Approximate values from a learned model for real and hypothetical materials (not calculations)

We ran ML-r2SCAN shifted to the HSE06 gap on SrCuPdF₆ (P312, trigonal) and found that its predicted onset above band gap is 0.053 eV.

When Ni₂FeTeO₆ (C2/m, monoclinic) is calculated with ML-r2SCAN+U shifted to the HSE06 gap, the predicted onset above band gap is 1.144 eV.

We ran ML-r2SCAN+U+rVV10 shifted to the HSE06 gap on Fe(OH)Cl (C2/m) and found that its predicted onset above band gap is 0.300 eV.

We ran ML-r2SCAN+U shifted to the HSE06 gap on KSiO(P₂O₇) (P2₁/c, monoclinic) and found that its predicted onset above band gap is 0.107 eV.

We ran ML-r2SCAN+U shifted to the HSE06 gap on LiCrV₄O₁₂ (C2/c, monoclinic) and found that its predicted onset above band gap is 0.105 eV.

When Ag₃InF₆ (P4₂/mcm, tetragonal) is calculated with ML-r2SCAN+rVV10 shifted to the HSE06 gap, the predicted onset above band gap is 0.755 eV.

When K₃ErSi₃O₈(OH)₂ (Pnma, orthorhombic) is calculated with ML-r2SCAN shifted to the HSE06 gap (remark: 4f levels left out), the predicted onset above band gap is 0.599 eV.

When BiGaSeS₂ (P2₁/m, monoclinic) is calculated with ML-r2SCAN shifted to the HSE06 gap with spin–orbit coupling, the predicted onset above band gap is 0.259 eV.

We ran ML-r2SCAN shifted to the HSE06 gap on AcMoN₃ (P2₁/m, monoclinic) and found that its predicted onset above band gap is 0.254 eV.

When Be₂TaBO₆ (Ibam, orthorhombic) is calculated with ML-r2SCAN shifted to the HSE06 gap, the predicted onset above band gap is 0.460 eV.

We ran ML-r2SCAN shifted to the HSE06 gap on C₇H₆Cl₂N₂O (P2₁/c, monoclinic) and found that its predicted onset above band gap is 0.069 eV.

We ran ML-r2SCAN+U shifted to the HSE06 gap on Mn₆O₇F₅ (P2₁, monoclinic) and found that its predicted onset above band gap is 0.086 eV.

When K₈Bi₃Ta₅O₂₄ (Pm3̄m, cubic) is calculated with ML-r2SCAN shifted to the HSE06 gap, the predicted onset above band gap is 0.621 eV.

We ran ML-r2SCAN shifted to the HSE06 gap on ScSbO₄ (C2/m, monoclinic) and found that its predicted onset above band gap is 0.518 eV.

We ran ML-r2SCAN+rVV10 shifted to the HSE06 gap on AgHC4O4F2 (Pbcm) and found that its predicted onset above band gap is 0.116 eV.

When MnSnBr₄ (C2/m, monoclinic) is calculated with ML-r2SCAN+rVV10 shifted to the HSE06 gap, the predicted onset above band gap is 0.385 eV.

We ran ML-r2SCAN shifted to the HSE06 gap on KAlTiO₄ (P31c, trigonal) and found that its predicted onset above band gap is 0.187 eV.

When N₂O₇Cl₆ (I2₁2₁2₁, orthorhombic) is calculated with ML-r2SCAN+rVV10 shifted to the HSE06 gap, the predicted onset above band gap is 0.099 eV.

We ran ML-r2SCAN shifted to the HSE06 gap with spin–orbit coupling on NaRhTe2 (P-3m1) and found that its predicted onset above band gap is 0.397 eV.

When Ca₂(PO₄)Br (Pbcm, orthorhombic) is calculated with ML-r2SCAN shifted to the HSE06 gap, the predicted onset above band gap is 0.360 eV.

When Nb3Cr6TeO24 (R3) is calculated with ML-r2SCAN shifted to the HSE06 gap, the predicted onset above band gap is 0.038 eV.

We ran ML-r2SCAN shifted to the HSE06 gap with spin–orbit coupling on Li₂BiGaS₄ (Pmn2₁, orthorhombic) and found that its predicted onset above band gap is 0.188 eV.

When SrGa₂Po₂Se₂ (Fmmm, orthorhombic) is calculated with ML-r2SCAN shifted to the HSE06 gap, the predicted onset above band gap is 0.781 eV.

We ran ML-r2SCAN+rVV10 shifted to the HSE06 gap on Sr₄AsBr₅ (C2/m, monoclinic) and found that its predicted onset above band gap is 0.044 eV.

When Fr₂Zn₃S₄ (Ibam, orthorhombic) is calculated with ML-r2SCAN+rVV10 shifted to the HSE06 gap, the predicted onset above band gap is 0.108 eV.

When Na₂BaBr₄ (Cmcm, orthorhombic) is calculated with ML-r2SCAN+rVV10 shifted to the HSE06 gap, the predicted onset above band gap is 0.348 eV.

When RbYTe₂ (P6₃/mmc, hexagonal) is calculated with ML-r2SCAN shifted to the HSE06 gap with spin–orbit coupling, the predicted onset above band gap is 0.967 eV.

When Ba₄CaCl₁₀ (I4/m, tetragonal) is calculated with ML-r2SCAN+rVV10 shifted to the HSE06 gap, the predicted onset above band gap is 0.273 eV.

When TlGeF₄ (P1̄, triclinic) is calculated with ML-r2SCAN shifted to the HSE06 gap, the predicted onset above band gap is 0.164 eV.

We ran ML-r2SCAN+rVV10 shifted to the HSE06 gap on SnGeSe₄ (P4̄2c, tetragonal) and found that its predicted onset above band gap is 0.160 eV.

When Ga₃Se₄ (C2/m, monoclinic) is calculated with ML-r2SCAN+rVV10 shifted to the HSE06 gap, the predicted onset above band gap is 0.369 eV.

When CsPbAsSe3 (P213) is calculated with ML-r2SCAN+rVV10 shifted to the HSE06 gap, the predicted onset above band gap is 0.105 eV.